We used a machine-learned model to estimate what the named method would give for every value below; these are not calculations or measurements. Some random noise has been added.

With surrogate HSE06, the pairing energy (isolated neutral defects minus neutral pair, positive if bound) for the first-neighbour pair formed by substitutional Ni on the Ge site and the V_Ge defect in SiGe, ordered as zinc blende (the real alloy is random) is -0.26 eV.
The surrogate HSE06 functional places the binding energy (drop in energy from two distant neutral defects to one neutral pair) for a pair of adjacent defects in SiGe, ordered as zinc blende (the real alloy is random) comprising Ta at an interstitial site and one vanadium atom in place of a host Si atom at 1.82 eV.
The neutral binding energy (referenced to the two isolated neutral defects, positive if pairing is favoured) that surrogate HSE06 assigns to Si with a single Au interstitial sitting right next to a single B interstitial is 1.7 eV.
In the surrogate HSE06 description of an interstitial Cl atom bound to a vacancy decorated with three Al on adjacent substitutional sites in Ge (Fd-3m), the attachment energy (one extra neutral interstitial joining a neutral cluster, positive if bound) is 4.48 eV.
In surrogate HSE06, the vacancy-dopant cluster binding energy (amount by which the neutral cluster lies below all its isolated neutral parts) associated with a vacant site bordered by two Te and two In in substitutional positions in germanium is about 6.4 eV.
The binding energy (drop in energy from two distant neutral defects to one neutral pair) obtained with surrogate HSE06 for Si with a single Nb atom replacing Si sitting right next to a substitutional Ba atom is 3.2 eV.
This section concerns the Bi2Al2V complex in Si, whose full dissociation energy (cost of separating the cluster into a vacancy and individual dopants, all neutral) in surrogate HSE06 is about 6.09 eV.
The surrogate HSE06 result for the total binding energy (neutral cluster relative to all its separate neutral parts, positive if bound) of a single In3AlV defect in silicon is 6.25 eV.
Result for a single Au interstitial trapped by a dopant-vacancy complex of composition B3V in silicon (remark: all defects neutral), surrogate HSE06 level, interstitial-to-cluster binding energy: 5.02 eV.
The surrogate HSE06 number for the interstitial binding energy (relative to the existing neutral cluster and a distant neutral interstitial, positive if bound) of an extra Al atom between lattice sites added to the vacancy-dopant cluster AlV in silicon is 4.05 eV.
The cluster binding energy (isolated neutral vacancy and dopants minus the neutral cluster) for a vacancy decorated with two N and two Al on adjacent substitutional sites in germanium, according to surrogate HSE06, is about 4.2 eV.
For Li occupying one Si site adjacent to a single H atom replacing Si in Si (Fd-3m), surrogate HSE06 gives the neutral-state binding energy as 2.33 eV.
For a single Zn interstitial and substitutional Hf on neighbouring sites in germanium, the defect binding energy (pair and separate parts all uncharged, positive means bound) expected from surrogate HSE06 is 1.0 eV.
Q: What is the surrogate HSE06 pairing energy (isolated neutral defects minus neutral pair, positive if bound) for SiGe containing Zr occupying one Ge site and O at an interstitial site as nearest neighbours? A: about 2.3 eV.
Our surrogate HSE06 estimate of the defect-defect binding energy for In on the Ge sublattice next to a single W interstitial in SiGe, ordered as zinc blende (the real alloy is random) (remark: all defects neutral) is 1.6 eV.
